Estimates for ideal, clean interfaces

full-Heusler Co2MnAl (100)/cubic LaRu2 (111)
functional: ML-estimated r²SCAN+rVV10
work per unit area to separate the interface into two free surfaces: 3.21 J/m²

rhombohedral BaSnF6 (11-20)/tetragonal Ca2ZnN2 (001)
functional: ML-estimated r²SCAN+rVV10
work per unit area to separate the interface into two free surfaces: 0.67 J/m²

CaCu5-type YCo5 (0001)/cubic PbSe (111)
functional: ML-estimated r²SCAN+rVV10
remark: this method failed a lab check: work of separation
work per unit area to separate the interface into two free surfaces: 1.74 J/m²

Fm-3m ScB12(110) on P4/mmm CoPt(100)
functional: ML-estimated r²SCAN+rVV10
work per unit area to separate the interface into two free surfaces: 4.87 J/m²

tetragonal CuAu (101)/tetragonal WSi2 (001)
functional: ML-estimated r²SCAN+rVV10
work per unit area to separate the interface into two free surfaces: 2.88 J/m²

cubic MgPd (100)/cubic NaCl (100)
functional: ML-estimated r²SCAN+rVV10
remark: this method failed a lab check: work of separation
work per unit area to separate the interface into two free surfaces: 0.58 J/m²

Ca (001) deposited on N-terminated TaN (10−12) (tungsten carbide structure)
functional: ML-estimated r²SCAN+rVV10
remark: this method has passed no lab check, and failed one on pairs that react
reversible work per unit area to separate the interface into two free surfaces: 2.78 J/m²

413 MAX phase AlTi4N3 (0001)/cubic RhSi (100)
functional: ML-estimated r²SCAN+rVV10
work per unit area to separate the interface into two free surfaces: 4.53 J/m²

orthorhombic CrB (111)/trigonal Pr2O3 (0001)
functional: ML-estimated r²SCAN+rVV10
remark: this method failed a lab check: work of separation
work per unit area to separate the interface into two free surfaces: 1.65 J/m²

Co2Si-type Ni2Ge (101)/trigonal Hf2N2S (01-11)
functional: ML-estimated r²SCAN+rVV10
remark: this method failed a lab check: work of separation
work per unit area to separate the interface into two free surfaces: 1.58 J/m²

trigonal SiO2 (10-10)/trirutile-type MgTa2O6 (101)
functional: ML-estimated r²SCAN+rVV10
work per unit area to separate the interface into two free surfaces: 2.33 J/m²

monoclinic ZrTe3 (001)/tetragonal Zr3Te (110)
functional: ML-estimated r²SCAN+rVV10
work per unit area to separate the interface into two free surfaces: 2.51 J/m²

tetragonal WSi2 (001)/CuAu-I-type MnPt (001)
functional: ML-estimated r²SCAN+rVV10
work per unit area to separate the interface into two free surfaces: 3.73 J/m²

P-4m2 Ga2AsP(112) [zincblende (110)] on Pnma YCrO3(001)
functional: ML-estimated r²SCAN+rVV10
work per unit area to separate the interface into two free surfaces: 1.61 J/m²

cubic Ge (100)/tetragonal ZnSiAs2 (100)
functional: ML-estimated r²SCAN+rVV10
work per unit area to separate the interface into two free surfaces: 1.46 J/m²

orthorhombic PtSi (100)/orthorhombic perovskite SrNbO3 (010)
functional: ML-estimated r²SCAN+rVV10
work per unit area to separate the interface into two free surfaces: 2.24 J/m²